Source of all values: a machine-learned model estimating the named method's output, not calculations or measurements. Some random noise has been added.

In the ML-HSE06 description of the Zn interstitial attached to a vacancy whose nearest neighbours include three N in diamond cubic Si (Fd-3m), the sequential binding energy (energy with which the preformed neutral cluster holds one further neutral interstitial) is 2.56 eV.
ML-HSE06 puts the binding energy for neutral defects (> 0 is attractive) for the (Sc<sub>i</sub> + O<sub>Ge</sub>) complex in zinc-blende Si<sub>0.5</sub>Ge<sub>0.5</sub> (ordered mixed crystal) at 2.3 eV.
Turning to a Na substitutional on Si adjacent to a Re substitutional on Si (Na_{Si}–Re_{Si}) in zinc-blende Si₀.₅Ge₀.₅ (long-range-ordered alloy), the ML-HSE06 binding energy E_b (neutral defects, positive means attraction) amounts to 1.0 eV.
For the total complex binding energy (summed formation energies of the neutral constituents minus that of the neutral cluster) for a vacancy decorated with one In and two Se on adjacent substitutional sites in diamond-cubic Ge (Fd-3m), the ML-HSE06 value is about 5.66 eV.
Within ML-HSE06, the trap binding energy (last interstitial only, all species neutral, positive if trapped) for a dopant-vacancy complex of composition PV in diamond cubic Si (Fd-3m) after capturing Li at an interstitial site comes to 2.15 eV.
Method: ML-HSE06; property: association energy (neutral pair from neutral constituents, positive if bound); structure: substitutional Ge neighboring a Fe interstitial in diamond cubic silicon; value: 0.22 eV.
